orthorhombic O5 Ta1 V1 (#63) by ML-DFT-r2SCAN -> shear modulus G 48 GPa
SrSnTeO6 (P-31c) by ML-DFT-r2SCAN -> shear modulus G 48 GPa